Rough figures, taken from calculations and perturbed at random

monoclinic ZrO2 [P21/c], one Hf atom in place of a host Zr atom next to one O atom in an interstitial position by approximate HSE06 → transition level below conduction band (0/-2) 2.26 eV
m-HfO2, Nb on Hf's site next to Si on Hf's site by approximate HSE06 → ε(-1/-2) measured down from the conduction band edge 0.6 eV